Estimated by a model fitted to DFT

surrogate HSE06 predicts that one Nb atom in place of a host Hf atom with the Zr_Hf substitutional defect as its nearest neighbour in monoclinic HfO2 has a binding energy with the Fermi level at the conduction band's bottom of -0.09 eV.

estimated HSE06 predicts that the 1NN complex of the As-on-Al substitution with the N_O substitutional defect in θ-Al2O3 has a binding energy (positive if they attract) (between neutral defects) of 2.33 eV.

ML-predicted HSE06 predicts that the nearest-neighbour pair of one Li atom in place of a host Hf atom and the F_i defect in Hf0.5Zr0.5O2 in hafnia's polar orthorhombic form, with Hf and Zr in alternate (001) planes has a binding energy with the Fermi level at the conduction band's bottom of 0.17 eV.

ML-HSE06 predicts that Ga on Si's site next to Mg on Ge's site in zinc-blende SiGe (an ordered alloy) has a binding energy (attraction positive) for Ga_Si(-1) + Mg_Ge(0) + h⁺ → Ga_Si–Mg_Ge(0) of 0.64 eV.

ML-predicted HSE06 predicts that Re on Zr's site next to interstitial Na in zircon, ZrSiO4 has a reaction energy gain for Re_Zr(+2) + Na_i(+1) → Re_Zr–Na_i(+3) of -0.55 eV.

ML-predicted HSE06 predicts that Fe on the Ga sublattice directly beside Hf on the Ga sublattice in wurtzite GaN (P63mc) has a neutral-state association energy of 1.14 eV.

estimated HSE06 gives the Ca_Ga substitutional defect adjacent to interstitial K in zinc-blende GaSb (F-43m) a binding energy for all-neutral constituents of 1.13 eV.

ML-HSE06 gives an extra, interstitial Cu atom beside a Ga atom occupying a Zn site in wurtzite ZnO a binding energy at E_F = the conduction band's bottom of -0.53 eV.

estimated HSE06 gives Ca on Cd's site next to Cu on Cd's site in cubic CdTe a binding energy (positive if they attract) (Ca_Cd(0) + Cu_Cd(-1) → Ca_Cd–Cu_Cd(-1)) of 0.05 eV.

ML-estimated HSE06 predicts that Au substituting for Si as a nearest neighbour of the Au-on-Si substitution in diamond cubic Si (Fd-3m) has a binding energy (positive if they attract) (Au_Si(-1) + Au_Si(-1) → Au_Si–Au_Si(-2)) of 1.27 eV.

ML-predicted HSE06 gives As on the Ga sublattice and the Ga monovacancy on neighbouring sites in zinc-blende GaAs a binding energy associated with As_Ga(+1) + v_Ga(-2) → As_Ga–v_Ga(-1) of 1.47 eV.

ML-predicted HSE06 predicts that a nearest-neighbor pair of a calcium atom occupying a scandium site and carbon replacing an oxygen atom in C-type Sc2O3 has an energy released by the reaction C_O(-2) + Ca_Sc(-1) → C_O–Ca_Sc(-3) of -0.87 eV.

ML-predicted HSE06 gives Y substituting for Zn beside Al substituting for Zn in cubic ZnSe a pair binding energy (Al_Zn(+1) + Y_Zn(+1) → Al_Zn–Y_Zn(+2)) of -0.27 eV.

ML-HSE06 gives a vacancy of O next to interstitial Co in tetragonal GeO2 an equilibrium binding energy at the valence band's top of -1.6 eV.

estimated HSE06 predicts that C at an Y site next to Cl on the O site in bixbyite Y2O3 has a binding energy for all-neutral constituents of 3.48 eV.

ML-estimated HSE06 gives Hf replacing a B atom next to a B_i interstitial in zinc-blende BN a complex binding energy for total charge +1 of 1.58 eV.

ML-predicted HSE06 gives S on P's site next to interstitial F in zinc-blende InP a pair binding energy for a Fermi level at mid-gap of 0.49 eV.

surrogate HSE06 predicts that the nearest-neighbour configuration of the In-on-Zr substitution and Sr occupying one Zr site in m-ZrO2 has a reaction energy gain for In_Zr(-1) + Sr_Zr(-2) → In_Zr–Sr_Zr(-3) of -0.23 eV.

surrogate HSE06 predicts that the nearest-neighbour pair of substitutional O on the S site and Cu substituting for Mo in molybdenite (MoS2) (P63/mmc) has a neutral-state association energy of 0.26 eV.

ML-estimated HSE06 predicts that the O_i defect immediately neighbouring Cd substituting for Si in α-quartz SiO2 has a binding energy (attraction positive) for Cd_Si(+1) + O_i(+1) → Cd_Si–O_i(+2) of 1.74 eV.

ML-HSE06 gives In on Sn's site next to Sc on Sn's site in rutile SnO2 a complex binding energy, In_Sn(0) + Sc_Sn(0) → In_Sn–Sc_Sn(0) of 0.73 eV.

ML-predicted HSE06 predicts that the Zn_La-C_i complex in rhombohedral LaAlO3 has a binding energy (positive if they attract) (Zn_La(-1) + C_i(+2) → Zn_La–C_i(+1)) of 2.42 eV.

estimated HSE06 gives Al on In's site next to N on O's site in crystalline InGaZnO4, with Ga and Zn ordered in rows a pair binding energy for a Fermi level at the conduction band's bottom of -0.1 eV.

estimated HSE06 gives Sr substituting for Ti and the Ca-on-Ti substitution on neighbouring sites in anatase TiO2 a binding energy associated with Ca_Ti(0) + Sr_Ti(+1) → Ca_Ti–Sr_Ti(+1) of 0.64 eV.

estimated HSE06 predicts that the Zr_Mg-K_i complex in rock-salt MgO has a binding energy (positive if they attract) (Fermi level at the conduction band's bottom) of 0.52 eV.

ML-estimated HSE06 gives nitrogen at an oxygen site paired with the silicon vacancy in sinoite (Si2N2O) a binding energy for all-neutral constituents of 2.26 eV.

ML-predicted HSE06 predicts that a nearest-neighbor pair of a P_Sr substitution and a Ba_Ti substitution in tetragonal SrTiO3 (I4/mcm) has an equilibrium binding energy at the host's own trapped hole's level of -0.12 eV.

surrogate HSE06 gives a complex of an extra Ga atom between lattice sites and Mg on the Ga sublattice at nearest-neighbour separation in monoclinic Ga2O3 a neutral complex dissociation energy of 4.17 eV.

surrogate HSE06 predicts that a complex of the Fe_i defect and C at a site normally held by As at nearest-neighbour separation in cubic BAs (F-43m) has a complex binding energy with E_F at the conduction band's bottom of 0.4 eV.

ML-predicted HSE06 predicts that O on C's site next to Te on Si's site in 4H-SiC has an association energy for O_C(+1) + Te_Si(+1) → O_C–Te_Si(+2) of 2.17 eV.

ML-estimated HSE06 gives a nearest-neighbor pair of interstitial N and Na at a Zn site in zinc-blende ZnS a binding energy for Na_Zn(-1) + N_i(+2) → Na_Zn–N_i(+1) of 1.41 eV.

ML-HSE06 predicts that the Al-on-In substitution paired with substitutional Cu on the In site at nearest-neighbour distance in bixbyite In2O3 (Ia-3) has a pair binding energy at total charge -1 of 0.14 eV.